Properties predicted by machine learning for real and hypothetical materials (not simulated directly).

With ML-r2SCAN+rVV10, we obtain for amorphous FeH (atomic ratio Fe:H = 78:22, 2.464 g/cm3) (remark: a learned potential made the glass) a formation energy of 0.3 eV atom⁻¹.

Calculations on amorphous Zr63Zn26Si11 oxide with ML-r2SCAN+rVV10 (remark: a learned potential made the glass) yield a formation energy of -3.2 eV atom⁻¹.

With ML-r2SCAN+rVV10, we obtain for amorphous Si:H (77 at.% Si and 23 at.% H, 2.470 g/cm3) (remark: a learned potential made the glass) a formation energy of 0.3 eV atom⁻¹.

Calculations on amorphous Zr55La45 oxide with ML-r2SCAN+rVV10 (remark: a learned potential made the glass) yield a formation energy of -3.7 eV atom⁻¹.